{"formula": "Ca7Ta2Cd3PtO17", "sg": "I-4c2, #120", "xc": "ML-r2SCAN", "elastic constant (C13) [GPa]": 90}
{"formula": "Ta4GeB2As", "sg": "P-6m2, #187", "xc": "ML-r2SCAN", "elastic constant (C13) [GPa]": 162}
{"formula": "Cd2In2S5", "sg": "P-3m1, #164", "xc": "ML-r2SCAN+rVV10", "elastic constant (C13) [GPa]": 23}
{"formula": "CaV2S(PS4)2", "sg": "Pnma", "xc": "ML-r2SCAN+U", "elastic constant (C13) [GPa]": 20}
{"formula": "MoAl4", "sg": "Cm, #8", "xc": "ML-r2SCAN", "elastic constant (C13) [GPa]": 59}
{"formula": "InSbSe", "sg": "Pm, #6", "xc": "ML-r2SCAN+rVV10 and r2SCAN", "elastic constant (C13) [GPa]": 9}
{"formula": "Ca3La6AgPt4Au4", "sg": "R3m, #160", "xc": "ML-r2SCAN", "elastic constant (C13) [GPa]": 45}
{"formula": "RuIn3Al4", "sg": "P4/mmm, #123", "xc": "ML-r2SCAN", "elastic constant (C13) [GPa]": 53}